Estimated by a model fitted to DFT

In2O3(11−20) (corundum type) with a Ta(110) overlayer by ML-predicted r2SCAN+rVV10 (remark: this method failed a lab check: a work of adhesion's change between two substrates) => work of separation W_sep 3.81 J m⁻²
KMnF3(111) covered by Bi(0001) by ML-predicted r2SCAN+rVV10 (remark: this method failed a lab check: work of separation) => work of separation W_sep 0.39 J m⁻²
Nb5N6(10-12) covered by W2C(010) by ML-predicted r2SCAN+rVV10 => work of separation W_sep 3.5 J m⁻²
Pm-3m Ba3SnO(110) on P-3m1 SnS2(0001) by ML-predicted r2SCAN+rVV10 (remark: this method failed a lab check: work of separation) => work of separation W_sep 0.99 J m⁻²